# Approximate values from a learned model for possibly hypothetical materials (not first-principles results)

## AlAs1−xSbx (x = 0.8125)/InxAl1−xAs (x = 0.5), coherently strained to (001)-oriented InP
ML-HSE06 + spin-orbit coupling results
remark: this method failed a lab check
band offset VBM(AlAs0.1875Sb0.8125) − VBM(In0.5Al0.5As): 0.6 eV

## AlP/Zn0.4375Cd0.5625S0.6875Te0.3125, coherently strained to (001)-oriented GaAs
ML-HSE06 + spin-orbit coupling results
remark: this method failed a lab check
band offset VBM(AlP) − VBM(Zn0.4375Cd0.5625S0.6875Te0.3125): -0.4 eV

## Si1−xGex (x = 0.1875)/Si1−xGex (x = 0.8125), coherently strained to (110)-oriented Si
ML-HSE06 + spin-orbit coupling results
remark: this method failed a lab check
band offset VBM(Si0.8125Ge0.1875) − VBM(Si0.1875Ge0.8125): -0.7 eV

## InP/GaAs1−xSbx (x = 0.5625), coherently strained to (001)-oriented GaAs
ML-HSE06 + spin-orbit coupling results
remark: this method failed a lab check
band offset VBM(InP) − VBM(GaAs0.4375Sb0.5625): -1.0 eV